Estimated by a model fitted to DFT

LaZn5(11-21) on Pt2Ge3(201) by ML-r2SCAN+rVV10 -> work of separation W_sep 2.37 J m⁻²
CuAl(001) on ZrW2(100) by ML-r2SCAN+rVV10 -> work of separation W_sep 4.12 J m⁻²
C2/m CuAl(10-1) on Pnnm PtGe2(010) by ML-r2SCAN+rVV10 -> work of separation W_sep 2.16 J m⁻²
ErMg(111) on AlN(0001)A by ML-r2SCAN+rVV10 (remark: this method failed a lab check: work of separation) -> work of separation W_sep 3.4 J m⁻²